Pbca ZnSb(100)/Fd-3m Ta(100) heterojunction by ML-r2SCAN+rVV10 with HSE06 band edges → valence offset (film less substrate) 0.8 eV
a-SiO2/a-HfO2 interface with MoO_x interlayer (Mo dose 3.6×10¹⁴ cm⁻²) by ML-DFT (r2SCAN) (remark: a learned potential made the glass; this method failed a lab check; the HfO2 is largely crystalline) → threshold shift -0.25 V
amorphous P17Se74Te9 by ML-r2SCAN+rVV10 (remark: a learned potential made the glass) → formation energy 0.1 eV/atom
Sr3Ir(CN)3(10-10) slab [P6_3/m], from the bulk band edges by ML-hybrid DFT (HSE06) → ionization energy 2.7 eV
NH4Ta(HPO3)2 [Imm2] by ML-hybrid DFT (HSE06) → predicted band gap 5.1 eV
Mg0.125Cd0.875S–ZnSe0.8125S0.1875 heterointerface (substrate: InP(001)) by ML-HSE06 + SOC (remark: this method failed a lab check) → hole barrier from the first layer into the second -0.8 eV
Mg3Al2Te2O4 [R-3m], chlorine substituting for oxygen (Cl_O) by ML-r2SCAN with HSE06 band edges (remark: further charges may be stable) → transition level above valence band (+1/0) 1.8 eV
amorphous MgO-GeO2-ZrO2 (21 mol% GeO2 and 10 mol% ZrO2, balance MgO) by ML-DFT (r2SCAN) (remark: a learned potential made the glass) → static dielectric constant 11